# Surrogate-model predictions for real and hypothetical materials (not calculations)

| Crystal | Symmetry | Case | Functional | Remark | Result |
|---|---|---|---|---|---|
| RbZnCd$_5$SbAsP$_3$ | P2$_1$/c | - | ML-r2SCAN meta-GGA | - | effective mass of a hole (m*$_h$) 0.55 mₑ |
| a-Ge$_{0.45}$Se$_{0.23}$As$_{0.16}$Te$_{0.16}$ | - | - | ML-r2SCAN+rVV10 | a learned potential made the glass | Young's modulus E 32.9 GPa |
| YNi$_5$Ga$_7$ | Imm2 | - | ML-r2SCAN meta-GGA | - | unscreened plasma frequency 3.28 eV |
| SmTc$_2$Ge$_2$ | I4/mmm | - | ML-r2SCAN meta-GGA | - | shear modulus 47.0 GPa |
| Bi | C2/m | dilute Cu dopant | ML-r2SCAN+rVV10 | - | ΔH$_{sol}$ (elemental solute reference) 1.14 eV |
| a-HfO$_2$ with a Zr$_3$Nb overlayer, interfacial oxygen 7 nm⁻² | - | - | ML-r2SCAN meta-GGA | a learned potential made the glass; this method failed a lab check | effective gate work function φ$_m$,eff 3.52 eV |
| Ti3CrCo2 | Cmmm | (151) surface | ML-r2SCAN meta-GGA | - | vacuum work function 4.08 eV |
| FrCuFeF$_6$ | P1 | (0 1 $\bar{1}$) surface plane, from the bulk band edges | ML-HSE06 hybrid DFT | - | IP 8.25 eV |
| YIr on O-terminated diamond(111) | - | - | ML-r2SCAN with HSE06 band edges | this method failed a lab check | n-type Schottky barrier 4.55 eV |
| amorphous Nb72B25Ni3 | - | - | ML-r2SCAN meta-GGA | a learned potential made the glass | E$_{form}$ -0.13 eV atom⁻¹ |
| Mg$_2$GaPN$_4$ | I$\bar{4}$ | N$_{i}$ | ML-HSE06 hybrid DFT | further charges may be stable | ε(0/−1) − E$_v$ 2.86 eV |
| calcium(111) (Fm$\bar{3}$m) on top of gallium arsenide (110) (F$\bar{4}$3m) | - | - | ML-r2SCAN+rVV10 with HSE06 band edges | this method failed a lab check | n-type Schottky barrier 0.58 eV |